Neural-network predictions for real and hypothetical materials:

According to ML-r2SCAN, Co5Zn2Ge (I4/mmm, #139) has a shear modulus of 81 GPa.